These calculated values have been blurred a little, so none is exact

Crystal	Symmetry	System	Theory	Remark	Result
GaN	-	substitutional Cd on the Ga site complexed with substitutional In on the Ga site (Cd_Ga–In_Ga)	approximate DFT-HSE06	-	binding energy (positive if they attract) (between neutral defects) -0.28 eV
bixbyite Sc₂O₃	-	substitutional Si on the Sc site complexed with substitutional Si on the Sc site (Si_Sc–Si_Sc)	approximate DFT-HSE06	the host may rearrange around Si_Sc–Si_Sc(+4)	transition level above valence band (+4/+3) 0.66 eV
α-Al₂O₃	-	substitutional Ca on the Al site complexed with substitutional Zr on the Al site (Ca_Al–Zr_Al)	approximate DFT-HSE06	-	binding energy (positive if they attract) (Ca_Al(+1) + Zr_Al(+1) → Ca_Al–Zr_Al(+2)) 0.43 eV
rhombohedral YOF	-	Wᵢ migration, 2+ charge state	approximate DFT-r2SCAN	In r2SCAN the search met a form with two or more host atoms on other elements' sites, 3.1 eV under the path's top	migration barrier (within the (0 0 1) plane) 4.44 eV
α-quartz SiO₂	-	substitutional B on the Si site complexed with substitutional C on the O site (B_Si–C_O)	approximate DFT-HSE06	-	transition level above valence band (-1/-2) 6.41 eV
InGaZnO₄	P2/m, no. 10	substitutional N on the O site complexed with substitutional N on the O site (N_O–N_O), an ordered alloy	approximate DFT-HSE06	N_O–N_O(+4) can rearrange into a lower defect; N_O–N_O(+4) may not be converged; N_O(+5) may not be converged	binding energy (positive if they attract) (Fermi level at the valence band's top) -1.39 eV
baddeleyite (ZrO₂)	-	substitutional Nb on the Zr site complexed with substitutional Si on the Zr site (Nb_Zr–Si_Zr)	approximate DFT-HSE06	some electrons of Nb_Zr–Si_Zr(-2) may be the host's own	binding energy (positive if they attract) (Nb_Zr(-1) + Si_Zr(-1) → Nb_Zr–Si_Zr(-2)) 0.26 eV
HfSiO4	I41/amd	P on Si's site next to Ti on Hf's site	approximate DFT-HSE06	-	binding energy (positive if they attract) (P_Si(-1) + Ti_Hf(-2) → P_Si–Ti_Hf(-3)) 0.06 eV
beta-Ga₂O₃	-	substitutional Li on the Ga site complexed with substitutional Zn on the Ga site (Li_Ga–Zn_Ga)	approximate DFT-HSE06	the host may rearrange around Li_Ga–Zn_Ga(+1)	binding energy (positive if they attract) (Li_Ga(+1) + Zn_Ga(0) → Li_Ga–Zn_Ga(+1)) 1.01 eV
AlN	-	substitutional S on the N site complexed with substitutional Zn on the Al site (S_N–Zn_Al)	approximate DFT-HSE06	-	binding energy (positive if they attract) (between neutral defects) 5.14 eV
2H-WSe₂	-	substitutional Re on the W site complexed with the W vacancy (Re_W–V_W)	approximate DFT-HSE06	the donor level of Re_W is probably too deep	binding energy (positive if they attract) (Fermi level at the conduction band's bottom) 0.86 eV
4H-SiC	P6₃mc, no. 186	substitutional As on the Si site complexed with substitutional Ga on the Si site (As_Si–Ga_Si)	approximate DFT-HSE06	-	binding energy (positive if they attract) (Fermi level at the conduction band's bottom) 0.32 eV